Surrogate-model predictions

We ran surrogate r²SCAN+rVV10 on a WC-type MoP(10$\bar{1}$0)/orthorhombic Ca$_{3}$SiO(001) junction (remark: this method failed a lab check: work of separation) and found that its work of interfacial separation is 1.75 J/m^2.
When a tetragonal BaTiO$_{3}$(110)/cubic TlBr(110) junction is calculated with surrogate r²SCAN+rVV10, the work of interfacial separation is 0.86 J/m^2.
When a cubic LaPb$_{3}$(100)/bcc W(110) junction is calculated with surrogate r²SCAN+rVV10, the work of interfacial separation is 2.59 J/m^2.
When a hexagonal LaCu$_{2}$(0001)/hexagonal ZnS(10$\bar{1}$0) junction is calculated with surrogate r²SCAN+rVV10 (remark: this method failed a lab check: work of separation), the work of interfacial separation is 1.43 J/m^2.